Approximate values from a learned model for materials that may not exist (not calculations).

crystal & symmetry & theory & colour parameter L* \\
\hline
La3Ni2Si3 & Cmcm & ML-r2SCAN & 74.0 \\
orthorhombic Hf$_3$RuN & Cmcm & ML-r2SCAN & 75.6 \\
monoclinic La$_2$Co$_2$Ni & C2/m & ML-r2SCAN & 80.0 \\
Hf3ZnN & Pm-3m & ML-r2SCAN & 76.2 \\
tetragonal NbMn$_2$Co$_5$ & I4/mmm & ML-r2SCAN & 79.9 \\
monoclinic Y$_4$NiRh$_3$ & Pm & ML-r2SCAN & 80.4 \\
orthorhombic Mn$_5$Ir & Cmmm & ML-r2SCAN & 79.4 \\
tetragonal SrAlSe & P4/nmm & ML-r2SCAN+rVV10 & 67.1 \\
YbPdSn2 & Cmcm & ML-r2SCAN & 77.2 \\
orthorhombic Zr$_3$Ta & Pmmn & ML-r2SCAN & 80.4 \\
tetragonal ordered Ba$_{1.75}$Sr$_{0.25}$Zn$_6$IrPt & I$\bar{4}$m2 & ML-r2SCAN & 75.6 \\
orthorhombic Sr$_2$Al$_7$Fe$_{15}$Ni$_6$Pd & Fmm2 & ML-r2SCAN & 78.9 \\
K4TbTaAl2Au & P-42m & ML-r2SCAN & 74.3 \\
tetragonal LaCuSiN & P4/nmm & ML-r2SCAN & 64.2 \\
triclinic Sr$_{10}$In$_2$Rh$_3$N$_5$ & P1 & ML-r2SCAN+rVV10 & 68.1 \\
tetragonal Ca$_2$BaSi$_3$Al$_4$ & P$\bar{4}$m2 & ML-r2SCAN & 75.8 \\
hexagonal CaLaPd$_8$C$_2$ & P6/mmm & ML-r2SCAN & 77.8 \\
trigonal ScSn$_3$Bi$_5$ & P3m1 & ML-r2SCAN+rVV10 & 87.2 \\
monoclinic TaAs$_2$Se$_3$ & P2$_1$/m & ML-r2SCAN+rVV10 & 67.4 \\
tetragonal La$_2$AgCu$_4$ & P$\bar{4}$m2 & ML-r2SCAN+rVV10 & 78.4 \\
trigonal Y$_2$Ca & P$\bar{3}$m1 & ML-r2SCAN & 78.7 \\
orthorhombic Dy$_2$Au$_2$Mn$_3$ & Cmcm & ML-r2SCAN & 76.8 \\
La2NiRh4B4 & Fmmm & ML-r2SCAN & 75.2 \\
Y8Cu9Ag3Sn16 & Cmmm & ML-r2SCAN & 79.7 \\